formula & symmetry & system & theory & remark & E(+/0) - E$_{VBM}$ [eV] \\
\hline
CuGa$_{3}$P$_{2}$Se$_{2}$ & P$\bar{4}$m2 & $\mathrm{Sr_{Cu}}$ & ML-r²SCAN with HSE06 band edges & further charges may be stable & 1.46 \\
In2W3O12 & Pbcn & interstitial O & ML-r²SCAN with HSE06 band edges & further charges may be stable & 1.12 \\
BiGaO$_{3}$ & P2$_{1}$/m & $\mathrm{W_{Bi}}$ & ML-r²SCAN with HSE06 band edges & further charges may be stable & 2.75 \\
Au$_{2}$O$_{3}$ & Fdd2 & $\mathrm{Cl_{O}}$ & ML-r²SCAN with HSE06 band edges & further charges may be stable & 1.85 \\
FePSe & P2$_{1}$/c & $\mathrm{Se_{i}}$ & ML-DD-RSH-CAM & further charges may be stable & 0.66 \\
MgCdSi$_{2}$P$_{4}$ & I$\bar{4}$ & $\mathrm{Sc_{Mg}}$ & ML-r²SCAN with HSE06 band edges & further charges may be stable & 1.80 \\
Ba$_{3}$MgSb$_{2}$O$_{9}$ & P6$_{3}$/mmc & $\mathrm{V_{Sb}}$ & ML-r²SCAN with HSE06 band edges & further charges may be stable & 1.36 \\
SrAu$_{2}$O$_{4}$ & I4$_{1}$/a & $\mathrm{F_{O}}$ & ML-r²SCAN with HSE06 band edges & further charges may be stable & 1.94 \\